Machine-learning estimates for possibly hypothetical materials:

With ML-r2SCAN+rVV10, we obtain for amorphous As26Sb12Se62 (remark: a learned potential made the glass) a formation energy of -0.07 eV/atom.
With ML-r2SCAN+rVV10, we obtain for amorphous Sb<sub>0.71</sub>Ge<sub>0.19</sub>Bi<sub>0.1</sub> (remark: a learned potential made the glass) a formation energy of 0.14 eV/atom.
With ML-r2SCAN+rVV10, we obtain for amorphous Si<sub>0.39</sub>Bi<sub>0.33</sub>Zr<sub>0.28</sub>O<sub>1.83</sub> (remark: a learned potential made the glass) a formation energy of -2.69 eV/atom.
Calculations on amorphous Al<sub>0.49</sub>Ti<sub>0.43</sub>Si<sub>0.08</sub>O<sub>1.75</sub> with ML-r2SCAN+rVV10 (remark: a learned potential made the glass) yield a formation energy of -3.22 eV/atom.
Calculations on amorphous S22Sr11Se50Te17 with ML-r2SCAN+rVV10 (remark: a learned potential made the glass) yield a formation energy of -0.19 eV/atom.
With ML-r2SCAN+rVV10, we obtain for amorphous In<sub>0.54</sub>Sr<sub>0.24</sub>Zn<sub>0.14</sub>Sn<sub>0.08</sub>O<sub>1.35</sub> (remark: a learned potential made the glass) a formation energy of -2.02 eV/atom.
Calculations on amorphous silicon magnesium boron oxynitride (Mg/(Si+Mg+B) = 0.08, B/(Si+Mg+B) = 0.05, N/(N+O) = 0.31) with ML-r2SCAN+rVV10 (remark: a learned potential made the glass) yield a formation energy of -2.27 eV/atom.
With ML-r2SCAN+rVV10, we obtain for amorphous Sn<sub>0.51</sub>In<sub>0.39</sub>Zn<sub>0.1</sub>O<sub>x</sub> (remark: a learned potential made the glass) a formation energy of -1.75 eV/atom.